Surrogate-model predictions

surrogate r2SCAN+rVV10 run on P6₃/mmc Na₃Sb(101̄0) covered by P3₂21 SiO₂(101̄0) finished: work of separation (WoS) = 1.35 J/m^2
surrogate r2SCAN+rVV10 run on P63/mmc Pm(0001) on Pnnm CuSe2(101) finished: work of separation (WoS) = 3.49 J/m^2
surrogate r2SCAN+rVV10 run on R3̄c Al₂O₃(0001) covered by Pm3̄m ZrRu(110) (remark: this method failed a lab check: work of separation) finished: work of separation (WoS) = 2.07 J/m^2
surrogate r2SCAN+rVV10 run on P6₃/mmc Ti₃SiC₂(0001) covered by Fd3̄m LaNi₂(100) finished: work of separation (WoS) = 3.84 J/m^2
surrogate r2SCAN+rVV10 run on Fd3̄m MgCu₂(100) covered by I4₁md NbAs(001) finished: work of separation (WoS) = 3.51 J/m^2
surrogate r2SCAN+rVV10 run on C2/m As₂Te₃(001) covered by P3̄m1 SrMg₂Bi₂(0001) finished: work of separation (WoS) = 0.47 J/m^2
surrogate r2SCAN+rVV10 run on BaSO₄(100)–Sc(0001) interface (remark: this method failed a lab check: a work of adhesion's change between two substrates) finished: interfacial cleavage energy = 1.11 J/m^2
surrogate r2SCAN+rVV10 run on Immm LiC(011) covered by F4̄3m AlP(110) finished: work of separation (WoS) = 0.72 J/m^2
surrogate r2SCAN+rVV10 run on Fm3̄m LaTe(100) covered by I4/mmm HfH₂(101) finished: work of separation (WoS) = 1.02 J/m^2
surrogate r2SCAN+rVV10 run on Fm-3m Co(100) on Pm-3m TbZn(100) finished: work of separation (WoS) = 3.98 J/m^2
surrogate r2SCAN+rVV10 run on Re(0001) on ZnTiO3(10−14) (ilmenite structure) (remark: this method failed a lab check: a work of adhesion's change between two substrates) finished: interfacial cleavage energy = 1.75 J/m^2
surrogate r2SCAN+rVV10 run on P4₂/ncm AuI(001) covered by Pm3̄m Sc₃InN(110) (remark: this method failed a lab check: work of separation) finished: work of separation (WoS) = 1.85 J/m^2
surrogate r2SCAN+rVV10 run on Pm3̄m YbIn(110) covered by P6₃/mmc Ru(101̄0) finished: work of separation (WoS) = 3.43 J/m^2
surrogate r2SCAN+rVV10 run on C2/m Pt₃Si(110) covered by P6₃/mmc Ti₂GaN(0001) finished: work of separation (WoS) = 5.34 J/m^2
surrogate r2SCAN+rVV10 run on Pnma Ir₃Si₄(100) covered by Pm3̄m SrTl(100) finished: work of separation (WoS) = 1.99 J/m^2
surrogate r2SCAN+rVV10 run on Fm3̄m Ac(100) covered by Pmmn Cu₃Al(021) finished: work of separation (WoS) = 2.6 J/m^2